# ML estimates (not first-principles results)

crystal & space group & system & method & remark & result \\
\hline
MoN/AlN(0001) interface & - & - & ML-r²SCAN with HSE06 band edges & this method failed a lab check & Schottky barrier height for electrons 3.0 eV \\
KLiZrSe3 & P21/m & Cl on Se's site & ML-DFT-HSE06 & further charges may be stable & transition level ε(+/0) measured from the VBM 1.7 eV \\
CdSe/Cd0.8125Hg0.1875S0.8125Te0.1875 on In0.25Al0.75Sb(001) & - & - & ML-HSE06 with spin–orbit coupling & this method failed a lab check & CBO (second layer − the first layer) -0.1 eV \\
monoclinic TiSiO$_4$ & Cm & Mg$_{Si}$ center & ML-r²SCAN with HSE06 band edges & further charges may be stable & transition level ε(0/−) measured from the VBM 1.4 eV \\
Ni2InAl & P4/mmm & In and Ni on each other's sites, charge: 0 & ML-DFT-r2SCAN & - & E$_f$ (close antisite pair) 1.8 eV \\
hexagonal Hf$_8$In$_4$N$_5$(10$\bar{1}$3) surface & P$\bar{6}$m2 & - & ML-DFT-r2SCAN & - & electron work function 3.7 eV \\
triclinic Cu$_3$AgIrAu$_3$F$_{20}$ & P1 & - & ML-DFT-r2SCAN & - & formation energy -1.5 eV atom⁻¹ \\
orthorhombic RaMg$_2$P$_2$Ir$_3$Pt$_3$ & Cmcm & - & ML-r²SCAN+rVV10 & - & predicted band gap 0.0 eV \\
tetragonal LaCuGe & I4mm & - & ML-DFT-r2SCAN & - & Drude plasma energy ħΩ_p 2.4 eV \\
tantalum in rhodium at 600 K & - & - & ML-DFT-r2SCAN & - & free energy of solute segregation to grain boundaries -0.2 eV \\
trigonal K$_2$Mg$_2$Sn$_2$O$_7$(10$\bar{1}$0) surface & P$\bar{3}$1m & from the bulk band edges & ML-DFT-HSE06 & - & valence band maximum below the vacuum level 5.9 eV \\
tetragonal SrAl$_2$Te$_4$ & P4/nbm & Sr$_{i}$ center & ML-DFT-HSE06 & further charges may be stable & transition level ε(+/0) measured from the VBM 2.1 eV \\
Au$_2$Bi/ZnTe(001) interface & - & - & ML-r²SCAN with HSE06 band edges & this method failed a lab check & Schottky barrier height for electrons 1.3 eV \\
a-Si$_{39}$C$_{43}$O$_6$H$_{12}$ (at.%, 2.075 g/cm3) & - & - & ML-r²SCAN+rVV10 & a learned potential made the glass & E 136 GPa \\
cubic SnNbRuZn & F$\bar{4}$3m & - & ML-DFT-HSE06 & - & predicted band gap 0.0 eV \\
orthorhombic CuBiTeS & I2$_1$2$_1$2$_1$ & temperature: 300 K & ML-r²SCAN+rVV10 & - & lattice thermal conductivity without isotope scattering 1.1 W m⁻¹ K⁻¹ \\